Compound  Symmetry  System  Theory  Remark  Result
β-Al$_{0.75}$In$_{0.25}$GaO$_3$–β-(Al$_{0.625}$Ga$_{0.375}$)$_2$O$_3$ heterointerface, strained to β-Al$_{0.5}$In$_{0.5}$GaO$_3$ (010)  -  -  an ML model of a dielectric-dependent hybrid + spin-orbit coupling  this method failed a lab check  barrier height for holes going from β-Al$_{0.75}$In$_{0.25}$GaO$_3$ to β-Al$_{1.25}$Ga$_{0.75}$O$_3$ 0.09 eV
Na$_4$NbSe$_8$Ta$_3$  Pmmm  -  ML-r2SCAN+rVV10  -  m$_h$* 0.70 m_e
platinum(001) in contact with Mo-ended trimolybdenum silicide (110)  -  -  ML-r2SCAN+rVV10  this method failed a lab check  ideal work of separation (W$_{sep}$) 5.37 J/m^2
BaGeMo$_2$  P4mm  -  ML-r2SCAN  -  E$_{form}$ -0.10 eV per atom
Ti$_3$W on top of zirconia  -  -  ML-r2SCAN  a learned potential made the glass  work of adhesion W$_{ad}$ for rigid separation 4.30 J/m^2
Ba6Lu2W3O18  R-3m  neutral O vacancy, O-rich  ML-r2SCAN  -  formation energy 5.80 eV
WRh$_3$ deposited on aluminum nitride (10-10)  -  -  ML-r2SCAN with HSE06 band edges  this method failed a lab check  barrier height Φ$_{Bn}$ 3.04 eV
germanium disulfide  I4$_1$/acd  F on the S site ($\mathrm{F_{S}}$)  ML-r2SCAN+rVV10 with HSE06 band edges  further charges may be stable  donor level (0/+) above E$_v$ 1.71 eV
Fe$_6$ScTi$_5$  Immm  -  ML-r2SCAN  -  ħω_p 4.21 eV
gold  -  isolated Pt impurity  ML-r2SCAN  -  enthalpy of solution from the pure element 0.05 eV
lanthanum  P6$_3$/mmc  isolated Y impurity  ML-r2SCAN  -  enthalpy of solution from the pure element 0.16 eV
CaNbO$_3$(211) slab  Pm-3m  -  ML-r2SCAN  -  vacuum work function 2.98 eV
I dissolved in Co (hcp) at 550 K  -  -  ML-r2SCAN  -  grain boundary segregation free energy -1.16 eV
BaLa$_2$O$_4$  Fd-3m  vanadium on the La site, defect formation energy minimized over growth conditions  ML-r2SCAN with HSE06 band edges  further charges may be stable  formation energy (E$_F$ = E$_g$/2) 1.11 eV
ZnGeB7As2P7  Cc  -  ML-r2SCAN  -  high-frequency dielectric constant 10.5
RhAuAl  Pnma  Au and Al on each other's sites, charge: 0  ML-r2SCAN  -  antisite pair formation energy (nearby sites) 1.10 eV
Zr4Ta2ZnCu2Pd5  P4/mbm  -  ML-r2SCAN  -  ħω_p 3.31 eV
beryllium telluride (110)/magnesium fluoride (100) heterointerface  -  -  ML-r2SCAN+rVV10 with HSE06 band edges  -  barrier height for holes going from BeTe to MgF$_2$ 6.86 eV
Ru in Mo at 600 K  -  -  ML-r2SCAN  -  grain boundary segregation free energy -0.95 eV
BaGa$_4$O$_7$  C222$_1$  -  ML-r2SCAN  -  shear modulus μ 38.4 GPa
AsAuSeTh$_3$  Imm2  -  ML-r2SCAN+rVV10  without LO-TO splitting  highest phonon wavenumber at q = 0 (without LO–TO splitting) 179 cm^-1
B$_3$Cd$_4$H$_4$O$_{12}$Sb  Cm  -  ML-r2SCAN  -  effective mass of electrons 0.62 m_e
N3In on amorphous HfO2  -  -  ML-r2SCAN  a learned potential made the glass  work of adhesion W$_{ad}$ for rigid separation 1.53 J/m^2
MgCu$_2$(110)/calcium chloride (110)  -  -  ML-r2SCAN+rVV10  this method failed a lab check  separation work 0.54 J/m^2
FNa$_2$O$_2$Te  C2/m  -  ML-HSE06  -  predicted energy band gap 3.28 eV
Co$_9$MoV$_2$  P6$_3$/mmc  neutral Co vacancy ($\mathrm{Vac_{Co}}$), Co-rich limit  ML-r2SCAN  -  formation energy 1.91 eV
Bi$_2$Cs$_5$(10-14) slab  R-3m  -  ML-r2SCAN  -  surface energy γ 0.17 J/m^2
InGaP (In content 25%)–aluminum arsenide heterointerface, strained to GaAs (001)  -  -  ML-HSE06 + spin-orbit coupling  this method failed a lab check  barrier height for electrons going from In$_{0.25}$Ga$_{0.75}$P to AlAs -0.13 eV
Lu2Zr3Ag12Se15  I-42m  -  ML-r2SCAN  -  K$_0$ 42.7 GPa
Si0.25Ge0.75/Al0.0625Ga0.9375As on Sb(001)  -  -  ML-HSE06 + spin-orbit coupling  this method failed a lab check  barrier height for holes going from Si$_{0.25}$Ge$_{0.75}$ to Al$_{0.0625}$Ga$_{0.9375}$As 0.36 eV
In0.75Ga0.25P/Al0.375Ga0.625Sb on AlAs0.75P0.25(001)  -  -  ML-HSE06 + spin-orbit coupling  this method failed a lab check  barrier height for electrons going from In$_{0.75}$Ga$_{0.25}$P to Al$_{0.375}$Ga$_{0.625}$Sb 0.06 eV
Cu$_3$F  P-31m  -  ML-r2SCAN+rVV10  -  E$_{form}$ -0.55 eV per atom